| Crystal | Space group | Method | Predicted band gap [eV] |
|---|---|---|---|
| CdNaF5 | P-1 | ML-HSE06 | 2.6 |
| Na4Sr2SiP4 | Cc | ML-HSE06 | 1.7 |
| CuScSnS3 | Cmc21 | ML-HSE06 | 1.8 |
| NaAgCdBr4 | Imma | ML-HSE06 | 3.2 |
| Ag2Fe4S7 | P21 | ML-GW (G0W0 from r2SCAN) | 1.3 |
| Li4Al3Ge3O12(OH) | Cc | ML-HSE06 | 5.8 |
| CuAsTeSe | P3m1 | ML-HSE06 | 0.7 |
| BaCaCr2As2N2 | Cmce | ML-HSE06 | 0.0 |